- Al3SiNi8Ge4 (P2): ML-DFT (r2SCAN) predicted VBM–CBM gap 0.00 eV
- orthorhombic Y$_3$CuO$_6$ (yttrium copper oxide) (Cmc2$_1$, orthorhombic): ML-DFT (r2SCAN) predicted VBM–CBM gap 0.72 eV
- tetragonal GaGe$_2$Sb$_4$Rh$_2$ (P4$_2$/mmc, tetragonal): ML-DFT (r2SCAN) predicted VBM–CBM gap 0.00 eV
- hexagonal Pr$_2$NCl (P6$_3$/mmc, hexagonal): ML-DFT (r2SCAN) (remark: 4f levels left out) predicted VBM–CBM gap 0.00 eV
- trigonal HfNb$_2$V$_4$C$_4$S$_2$ (P3m1, trigonal): ML-DFT (r2SCAN) predicted VBM–CBM gap 0.00 eV
- SrLa6InNi2 (R-3m): ML-r²SCAN+rVV10 predicted VBM–CBM gap 0.00 eV
- monoclinic C$_8$H$_8$N$_2$O$_4$S$_2$ (P2$_1$/c, monoclinic): ML-DFT (r2SCAN) predicted VBM–CBM gap 2.95 eV
- tetragonal K$_4$NpO$_5$ (potassium neptunium oxide) (I4, tetragonal): ML-DFT (r2SCAN) predicted VBM–CBM gap 2.09 eV
- BaGe3Sn (I4mm): ML-DFT (r2SCAN) predicted VBM–CBM gap 0.00 eV
- VRhBiO5 (Cc): ML-r²SCAN+U predicted VBM–CBM gap 0.41 eV
- tetragonal Ti$_2$NiPdCu$_2$Al$_2$ (P$\bar{4}$m2, tetragonal): ML-DFT (r2SCAN) predicted VBM–CBM gap 0.00 eV
- tetragonal Ta$_3$In intermetallic (P4$_2$/n, tetragonal): ML-DFT (r2SCAN) predicted VBM–CBM gap 0.00 eV
- cubic V$_7$Rh$_{24}$Pd intermetallic (Pm$\bar{3}$m, cubic): ML-DFT (r2SCAN) predicted VBM–CBM gap 0.00 eV
- rhombohedral Mn$_2$HfTiO$_6$ (manganese hafnium titanium oxide) (R3, rhombohedral): ML-r²SCAN+U predicted VBM–CBM gap 2.66 eV
- orthorhombic BiPdS$_3$ (bismuth palladium sulfide) (Pnma, orthorhombic): ML-r²SCAN+rVV10 predicted VBM–CBM gap 0.00 eV
- orthorhombic SmTaON$_2$ (P2$_1$2$_1$2$_1$, orthorhombic): ML-DFT (r2SCAN) (remark: 4f levels left out) predicted VBM–CBM gap 1.85 eV